Surrogate-model predictions

Task: estimate the surrogate r2SCAN+rVV10 result for Pd₄Se(100) covered by tungsten carbide (112̄0).
Answer: work of separation (WoS) 4.5 J m-2